Read every value below as a machine-learned estimate of what the stated method would give, not as a calculation or measurement. Some random noise has been added.

Within the ML-r2SCAN approximation, the dopant segregation energy (best interface site relative to the semiconductor interior, negative if the interface is preferred) for the Nb interstitial at the Cd/SiGe(001) interface (remark: an idealized interface) takes the value about -0.4 eV.
[ML-r2SCAN] The bulk-to-interface transfer energy (dopant energy at the best interface site minus that in the semiconductor) for one W atom in an interstitial position at the buried interface of WGe2 (MoSi2 type)-covered Si(111) (remark: an idealized interface) is -2.2 eV.
Checked the ML-r2SCAN segregation energy (best interface site versus semiconductor bulk, negative values favour pile-up) for the Hf4CuSi4/Si(001) interface with Co at an interstitial site (remark: an idealized interface) and got about -2.81 eV.
[ML-r2SCAN] The dopant segregation energy for the Zn_i defect at the plane of contact between LaSi and Ge(110) (remark: an idealized interface) is -2.1 eV.
The interfacial segregation energy obtained with ML-r2SCAN for Mg at a site normally held by Si at the interface of Si(001) with an overlayer of Hf (remark: an idealized interface) is about -3.4 eV.
According to ML-r2SCAN, the segregation energy (best interface site versus semiconductor bulk, negative values favour pile-up) for CaGe on Ge(110) with Ga at a site normally held by Ge at the interface (remark: an idealized interface) equals about 0.42 eV.
ML-r2SCAN | Te on a host lattice site in the interfacial region of TiGe2/SiGe(001) (remark: an idealized interface) | interface segregation energy (lowest-energy interface site minus semiconductor bulk site) | -1.45 eV
With the ML-r2SCAN functional, the interface segregation energy (lowest-energy interface site minus semiconductor bulk site) for interstitial C where ZrGe2 meets Ge(111) (remark: an idealized interface) works out to -2.52 eV.
With exchange and correlation described by ML-r2SCAN, the interfacial dopant segregation energy for one Ti atom in an interstitial position sitting between the Ni3Ge (Cu3Au type) film and the Ge(110) surface (remark: an idealized interface) is -2.8 eV.
ML-r2SCAN predicts the dopant segregation energy for interstitial Pd at the Si(001) face beneath a layer of Ni (remark: an idealized interface) to be -2.0 eV.
ML-r2SCAN puts the interfacial segregation energy (energy at the preferred interface site, taking the semiconductor interior as zero) for substitutional Sn at an interface site in the amorphous HfSiO4/Si(001) stack (remark: an idealized interface; a learned potential made the glass) at 0.0 eV.
Next is one Mg atom in place of a host Si atom in the interfacial region of VGe2/SiGe(001) (remark: an idealized interface), where ML-r2SCAN puts the solute segregation energy (energy with the dopant at its preferred interface site less that with it in the semiconductor) at -2.1 eV.
